Surrogate-model predictions for possibly hypothetical materials

We ran ML-r2SCAN+rVV10 on a film of Ti₂AlN(0001) (P6₃/mmc) on Zr₃GeO₈(001) (I4̄2m) (remark: this method failed a lab check) and found that its ideal work of separation is 3.85 J/m2.

We ran ML-r2SCAN+rVV10 on I4/mmm Ba2ZrO4(001) on I-42d CuAlTe2(110) (remark: this method failed a lab check) and found that its ideal work of separation is 0.70 J/m2.

When a film of Al(100) (Fm3̄m) on LaCrO₃(110) (Pnma) is calculated with ML-r2SCAN+rVV10 (remark: this method failed a lab check), the ideal work of separation is 1.59 J/m2.

When P6222 NbSi2(10-10) on Pm-3m TlBr(110) is calculated with ML-r2SCAN+rVV10 (remark: this method failed a lab check), the ideal work of separation is 1.15 J/m2.

We ran ML-r2SCAN+rVV10 on R-3c AlF3(11-20) on Cmcm Sr3Sn2O7(100) (remark: this method failed a lab check) and found that its ideal work of separation is 0.89 J/m2.

We ran ML-r2SCAN+rVV10 on Pnma CaMnO3(010) on C2 Ni5Ge3(110) (remark: this method failed a lab check) and found that its ideal work of separation is 2.72 J/m2.

When a film of TiN(100) (Fm3̄m) on CdSe(110) (F4̄3m) is calculated with ML-r2SCAN+rVV10 (remark: this method failed a lab check), the ideal work of separation is 0.64 J/m2.

When a film of Ti₂GaC(0001) (P6₃/mmc) on LaSeF(101̄2) (P6₃/mmc), fit 2 is calculated with ML-r2SCAN+rVV10 (remark: this method failed a lab check), the ideal work of separation is 2.15 J/m2.